Approximate values from a learned model for materials that may not exist.

Ga6O14Sr5 (Cmc2_1) / ML-r2SCAN / formation enthalpy: -2.56 eV/atom
AlInSr2 (Amm2) / ML-r2SCAN / formation enthalpy: -0.37 eV/atom
Cu2PbPtSTe3 (P-4) / ML-r2SCAN+rVV10 / formation enthalpy: -0.20 eV/atom
Au6Ba3Ca2Ga16P3 (P-1) / ML-r2SCAN / formation enthalpy: -0.54 eV/atom